Predictions of a model fitted to DFT for materials that may not exist:

| crystal | space group | theory | remark | result |
|---|---|---|---|---|
| cobalt aluminide (110) deposited on W-terminated tungsten carbide-type tungsten carbide (0001) | - | ML-r2SCAN+rVV10 | this method failed a lab check | work of separation W_sep 4.87 J m⁻² |
| Ir2WSi | Pnma | ML-DFT (r2SCAN) | - | shear modulus 123 GPa |